Estimated by a model fitted to DFT

P63/mmc Co(10-10) on Cmcm ZrSi2(021); ML-estimated r2SCAN+rVV10; work of separation W$_{sep}$: 3.62 J/m²
orthorhombic silicon diselenide (100)/α-CdP$_2$(100); ML-estimated r2SCAN+rVV10; work of separation W$_{sep}$: 0.21 J/m²
monoclinic tantalum oxynitride (100)/cubic beryllium sulfide (110); ML-estimated r2SCAN+rVV10; work of separation W$_{sep}$: 1.58 J/m²
tetragonal iron platinum (001)/titanium dioxide (101) [P4$_2$/mnm]; ML-estimated r2SCAN+rVV10 (remark: this method failed a lab check: work of separation); work of separation W$_{sep}$: 2.22 J/m²